Machine-learning estimates for known or invented materials

1. ZrO2(101) (tetragonal zirconia structure)–TiN(001) interface: ML-r²SCAN+rVV10 (remark: this method failed a lab check) work of separation W_sep 1.45 J m-2
2. CoSi2(111) (fluorite type)–Bi(0001) interface: ML-r²SCAN+rVV10 (remark: this method failed a lab check) work of separation W_sep 0.97 J m-2
3. Mo-terminated Mo3Si(110) (A15 type)–Na(110) interface: ML-r²SCAN+rVV10 (remark: this method failed a lab check) work of separation W_sep 1.44 J m-2
4. Ir(111) on IrSi(011) (MnP structure): ML-r²SCAN+rVV10 (remark: this method failed a lab check) work of separation W_sep 3.93 J m-2
5. KCl(110) (rock salt type)–Pt(001) interface: ML-r²SCAN+rVV10 (remark: this method failed a lab check) work of separation W_sep 0.64 J m-2
6. Si-terminated V3Si(111) (A15 type)–Sb(0001) interface: ML-r²SCAN+rVV10 (remark: this method failed a lab check) work of separation W_sep 1.90 J m-2
7. NiAl(110) on BaO-ended BaZrO3(001) (cubic perovskite structure): ML-r²SCAN+rVV10 (remark: this method failed a lab check) work of separation W_sep 0.97 J m-2
8. Sn(100) on Mo2C(101) (ζ-Fe2N structure): ML-r²SCAN+rVV10 (remark: this method failed a lab check) work of separation W_sep 2.52 J m-2
9. TaN-terminated TaN(10−11) (tungsten carbide structure)–Ta(110) interface: ML-r²SCAN+rVV10 (remark: this method failed a lab check) work of separation W_sep 4.25 J m-2
10. PdCoO2(01−12) (delafossite type)–Pb(111) interface: ML-r²SCAN+rVV10 (remark: this method failed a lab check) work of separation W_sep 1.26 J m-2
11. TiSi2(111) (C49 structure)–Rh(001) interface: ML-r²SCAN+rVV10 (remark: this method failed a lab check) work of separation W_sep 5.02 J m-2
12. Cr(110) on Al2SiO5(101) (andalusite structure): ML-r²SCAN+rVV10 (remark: this method failed a lab check) work of separation W_sep 1.40 J m-2